Surrogate-model predictions

* HfZrO4 (space group Pc), C substituting for O complexed with Sr substituting for Zr, atomically ordered alloy: ML-HSE06 (remark: shallow levels aren't counted) charge-state transition level (2+/0) referenced to the VBM 3.18 eV
* α-Al2O3 (space group R-3c), Ge on Al's site next to interstitial Cu: ML-estimated HSE06 pairing energy for (Ge_{Al}–Cu_{i})³⁺ from Ge_{Al}⁺ + Cu_{i}²⁺ (> 0 is attractive) -0.88 eV
* wurtzite AlN (space group P63mc), Sr substituting for Al complexed with an interstitial H atom: ML-HSE06 pairing energy for (Sr_{Al}–H_{i})²⁺ from Sr_{Al}⁺ + H_{i}⁺ (> 0 is attractive) 0.65 eV
* cubic GaP, Be substituting for Ga complexed with F substituting for P: ML-estimated HSE06 pairing energy for (Be_{Ga}–F_{P})⁻ from Be_{Ga}⁻ + F_{P}⁰ (> 0 is attractive) 0.58 eV
* monoclinic ZrO2, F substituting for O complexed with an interstitial Mn atom: ML-HSE06 (remark: shallow levels aren't counted) charge-state transition level (0/−) referenced to the VBM 5.2 eV
* wurtzite GaN, In substituting for Ga complexed with a missing N atom: estimated HSE06 pairing energy for (In_{Ga}–v_{N})³⁺ from In_{Ga}⁰ + v_{N}³⁺ (> 0 is attractive) 0.08 eV
* C (space group Fd-3m), Pd–vacancy pair moving on the C sublattice, diamond-cubic, charge state +2: surrogate r2SCAN migration barrier 8.77 eV
* diamond cubic Si, substitutional Mg complexed with an interstitial O atom: estimated HSE06 pairing energy for (Mg_{Si}–O_{i})²⁻ from Mg_{Si}²⁻ + O_{i}⁰ (> 0 is attractive) 0.11 eV